P63/mmc V2AlC(0001) on I4mm BaSrTi2O6(100) [perovskite (110)], fit 3 by ML-r2SCAN+rVV10 with HSE06 band edges (remark: this method failed a lab check) → Ec − EF at the interface 0.1 eV
hafnium [P63/mmc], single rhodium impurity atom by ML-r²SCAN → enthalpy of solution from the pure element -0.2 eV
Ca2NiAsO6 [P-1] by ML-r2SCAN+U → me* 3 m₀
GeAs2O7 [P1] by ML-r2SCAN+rVV10 → shear modulus G 50 GPa
ZrNi2Si2–Si(111) interface by ML-r2SCAN with HSE06 band edges (remark: this method failed a lab check) → Ec − EF at the interface 0.5 eV
KAlTe2 [I-42d], temperature: 300 by ML-r2SCAN+rVV10 → direction-averaged phonon thermal conductivity of the isotopically pure crystal at 300 K from the Boltzmann transport equation with r2SCAN 0.6 W m-1 K-1
AlxGa1−xAs (x = 0.3125)/Al0.875Ga0.125As0.4375P0.5625 heterostructure, (001) orientation, at the in-plane lattice constant of GaAs by ML-HSE06+SOC (remark: this method failed a lab check) → VBO (Al0.3125Ga0.6875As relative to Al0.875Ga0.125As0.4375P0.5625) 0.5 eV
SrLa2Nb2O9 [Cmc21], vacancy on the Nb sublattice by ML-HSE (remark: further charges may be stable) → (0/-1) acceptor level above the valence band 1.6 eV
Cmc21 Zn2PN3(100) on I4/mmm Ba2HfS4(001) by ML-r2SCAN+rVV10 (remark: this method failed a lab check) → work of separation 0.8 J/m²
α-chromium, single ruthenium impurity atom by ML-r²SCAN → enthalpy of solution from the pure element 0.4 eV
MgHfGa2 [Ama2] by ML-r²SCAN → ΔEf -0.3 eV per atom
melt-quenched amorphous S0.6As0.21Ga0.19 by ML-HSE (remark: a learned potential made the glass) → estimated bandgap without tail states 2.5 eV
Hf3Ti9Nb4Zn2Rh4 [P4] by ML-r²SCAN → ΔEf -0.4 eV per atom
(001) KTlGeSe3 surface [C2/m] by ML-r²SCAN → valence band maximum below the vacuum level 5.0 eV
solid solution of arsenic in iridium at a temperature of 400 K by ML-r²SCAN → grain boundary segregation free energy -1.2 eV
iridium trifluoride [R-3c], Li interstitial by ML-r2SCAN with HSE06 band edges (remark: further charges may be stable) → (+1/0) donor level above the valence band 2.3 eV